Within ML-r2SCAN+rVV10, the triclinic Sc$_{3}$Sn$_{6}$SbTe$_{12}$(01$\bar{1}$) surface in P$\bar{1}$, No. 2 is found to have a surface energy γ of 0.36 J/m².
La6BiO2 in P4/mmm was studied in ML-r2SCAN+rVV10, where its estimated band gap equals 0.00 eV.
amorphous Si66Zr34 oxide was studied in ML-r²SCAN (remark: a learned potential made the glass), where its static dielectric constant equals 7.42.
Within ML-HSE06, amorphous silicon yttrium oxynitride (Y/(Si+Y) = 0.28, N/(N+O) = 0.32) (remark: a learned potential made the glass) is found to have an estimated bandgap with tail states of 4.57 eV.
Within an ML model of a dielectric-dependent hybrid + spin-orbit coupling, the β-Ga$_{2}$O$_{3}$/β-(Al$_{0.75}$In$_{0.25}$)$_{2}$O$_{3}$ heterojunction, coherently strained to (010)-oriented β-AlLuO$_{3}$ (remark: this method failed a lab check) is found to have a band offset CBM(β-Al$_{1.5}$In$_{0.5}$O$_{3}$) − CBM(β-Ga$_{2}$O$_{3}$) of 0.84 eV.
Within ML-r2SCAN+U and HSE06, tetragonal Ra$_{4}$Ac$_{2}$BiRuO$_{12}$ in P4$_{2}$, No. 77 is found to have an electronic dielectric constant of 4.87.
Within ML-PBEsol+U, cubic Ni$_{6}$MnO$_{8}$ in Fm$\bar{3}$m, No. 225 is found to have a static k value of 11.5.
Within ML-r²SCAN, orthorhombic Pr$_{2}$Sn in Pnma, No. 62 (remark: 4f levels left out) is found to have an estimated band gap of 0.00 eV.
Within ML-r²SCAN, trigonal ReTe$_{16}$Mo$_{3}$Pt$_{4}$ in P3m1, No. 156 is found to have a bulk resistivity at room temperature of 133 μΩ-cm.
Within ML-r²SCAN, hexagonal CsIr$_{4}$O$_{8}$ in P6$_{3}$/mmc, No. 194 is found to have an enthalpy of formation of -0.91 eV atom⁻¹.
Within ML-r²SCAN, tetragonal U$_{2}$OsC$_{2}$ in I4/mmm, No. 139 is found to have a bulk modulus of 188 GPa.
Within ML-r2SCAN with HSE06's shift, amorphous Si$_{0.43}$As$_{0.37}$Sb$_{0.14}$Ge$_{0.06}$ (remark: a learned potential made the glass; this method failed a lab check) is found to have an estimated Tauc gap energy E$_{T}$ of 0.84 eV.
Within an ML model of a dielectric-dependent hybrid + spin-orbit coupling, the NaNbO$_{3}$/LaGa$_{0.5}$Sc$_{0.5}$O$_{3}$ heterojunction, coherently strained to (001)-oriented KTa$_{0.75}$Nb$_{0.25}$O$_{3}$ (remark: this method failed a lab check) is found to have a band offset CBM(LaGa$_{0.5}$Sc$_{0.5}$O$_{3}$) − CBM(NaNbO$_{3}$) of 3.29 eV.
amorphous tantalum silicon lanthanum oxynitride (Si/(Ta+Si+La) = 0.35, La/(Ta+Si+La) = 0.2, N/(N+O) = 0.12) was studied in ML-r²SCAN (remark: a learned potential made the glass), where its estimated bandgap with tail states equals 3.23 eV.
hexagonal K$_{3}$AuBr$_{2}$ in P$\bar{6}$, No. 174 was studied in ML-HSE06, where its estimated band gap equals 3.34 eV.
The (001) surface of Co4Sc3IrS4O16 in P2 was studied in ML-r²SCAN, where its IP equals 5.45 eV.